Machine-learning estimates for possibly hypothetical materials

## Zr3Pt/a-SiO2 gate stack
ML-r2SCAN results
remark: a learned potential made the glass
unrelaxed work of separation: 2.80 J/m²

## amorphous SiNH (atomic ratio Si:N:H = 49:42:9, ρ = 2.869 g/cm³)
ML-r2SCAN results
remark: a learned potential made the glass
static dielectric constant: 10.8

## La3SnB [Pm-3m, No. 221]
ML-PBEsol results
bulk modulus: 54 GPa

## CrMoO6 [P21], (10-2) surface
ML-r2SCAN+U results
surface energy: 0.19 J/m2

## amorphous Ga17Sb76Se7
an ML model of a learned potential results
density: 5.66 g/cm³

## C2/c SnNb2O6(100) covered by Aea2 Si2CN4(100)
ML-r2SCAN+rVV10 with HSE06 band edges results
valence offset (film less substrate): -1.02 eV

## crystalline Tc3Ta/a-ZrO2 gate stack
ML-r2SCAN results
remark: a learned potential made the glass; this method failed a lab check
effective work function: 4.04 eV

## sodium aluminum dioxide [R-3m, No. 166], neutral vacant O site (Va_O), O-rich
ML-r2SCAN results
formation energy: 7.36 eV

## bismuth disulfide [C2/m, No. 12]
ML-r2SCAN results
mean lattice thermal conductivity with one isotope of each element at 300 K by the Boltzmann equation in r2SCAN: 1.71 W/(m K)

## Pm-3m ScPt(111)/Ia-3 Gd2O3(110) interface
ML-r2SCAN+rVV10 results
remark: this method failed a lab check
work of separation: 2.02 J/m²

## amorphous silicon lanthanum oxynitride (Si0.89La0.11O1.667N0.185)
ML-r2SCAN+rVV10 results
remark: a learned potential made the glass
formation energy: -2.83 eV/atom

## BaPt [Fm-3m, No. 225], vacant Pt site (Va_Pt)
ML-r2SCAN with HSE06 band edges results
remark: further charges may be stable
transition level above valence band (+1/0): 1.04 eV

## K2Te6PdW3 [P63mc, No. 186]
ML-r2SCAN+D4 results
predicted band gap: 0.75 eV

## La6Sc13Zn4 [Im-3m, No. 229], neutral vacant Sc site (Va_Sc), Sc-rich
ML-r2SCAN results
formation energy: 1.00 eV

## amorphous Te0.41Sb0.19As0.18Si0.14Se0.08
ML-r2SCAN+D3 results
remark: a learned potential made the glass
formation energy: 0.01 eV/atom

## amorphous In0.68Hf0.17Ga0.15Ox
ML-r2SCAN+rVV10 results
remark: a learned potential made the glass
density: 7.15 g/cm³

## MgTa3Ru4 [Pmmm, No. 47]
ML-r2SCAN results
formation energy: -0.45 eV/atom

## WMo3Se4S4 [P3m1, No. 156]
ML-HSE06 results
electronic permittivity: 11.8

## Fe2Ni3Si [P63/mmc], (0001) surface
ML-RPBE results
adsorption energy of O by RPBE: -0.08 eV

## Fm-3m SrS(100) on P63mc ZnO(10-10)
ML-r2SCAN+rVV10 with HSE06 band edges results
valence offset (film less substrate): 0.68 eV

## ordered Mg0.2Hg0.8Te [I-4, No. 82], (1 2 0) facet
ML-r2SCAN results
ionization potential: 5.30 eV

## Ba4AlCu3Ge2Pb6Au9 [P4/mmm, No. 123]
ML-r2SCAN results
plasma frequency: 4.09 eV

## Hf3Rh5/Si(111), with interfacial Sn
ML-r2SCAN with HSE06 band edges results
remark: this method failed a lab check
electron barrier: 0.56 eV

## CaYb6MgP2O16 [C2/c, No. 15]
ML-r2SCAN results
hole mass: 12.1 m_e

## Sc2V2PC3O16 [P1, No. 1]
ML-r2SCAN+U and HSE06 results
electronic permittivity: 3.30

## Cd2Be3Se4Te [P21, No. 4]
ML-r2SCAN+rVV10 results
formation energy: -0.76 eV/atom

## amorphous S0.79Si0.21
ML-r2SCAN+D3 results
remark: a learned potential made the glass
formation energy: -0.38 eV/atom

## AcIn2 [I41/amd], (105) surface
ML-r2SCAN results
adsorption energy of F by r2SCAN: -2.51 eV

## BaSrNi4Pd2 [P-6m2, No. 187]
ML-r2SCAN results
formation energy: -0.12 eV/atom

## amorphous HfTiZrOx (Hf:Ti:Zr = 62:19:19)
ML-r2SCAN results
remark: a learned potential made the glass
static dielectric constant: 21.6

## LaCuIO6 [P312, No. 149]
ML-r2SCAN results
hole mass: 12.9 m_e

## Mg3Se2S [Imm2], S on Mg's site, in the growth that favours it most
ML-r2SCAN+rVV10 with HSE06 band edges results
remark: further charges may be stable
formation energy with Fermi level in mid gap: 2.49 eV